Within ML-HSE06, Tb$_{4}$MnSi$_{3}$Bi$_{4}$S$_{19}$ (space group P4/nmm, tetragonal) is found to have an electronic permittivity of 7.0.

ordered SiSe$_{1.5}$S$_{0.5}$ (space group Cm, monoclinic) was studied in ML-HSE06, where its electronic permittivity equals 4.4.

Al3RhS6 (space group R-3) was studied in ML-HSE06, where its electronic permittivity equals 7.8.

Within ML-HSE06, on the structure from r2SCAN, Sn$_{3}$Sr$_{4}$BaK$_{2}$O$_{12}$ (space group I4/mmm, tetragonal) is found to have an electronic permittivity of 3.4.

Cd$_{4}$CeSr$_{4}$LiAs$_{7}$ (space group R3m, rhombohedral) was studied in ML-r²SCAN, where its electronic permittivity by r2SCAN equals 12.

AlMnBO$_{5}$ (space group Pnnm, orthorhombic) was studied in ML-HSE06, where its electronic permittivity equals 4.5.

Within ML-HSE06, on the structure from r2SCAN+U, Fe$_{3}$MnTe$_{8}$O$_{24}$ (space group P2, monoclinic) is found to have an electronic permittivity of 4.3.

NaCaFe2Si4O12 (space group P1) was studied in ML-r2SCAN+U+rVV10 and HSE06, where its electronic permittivity equals 3.1.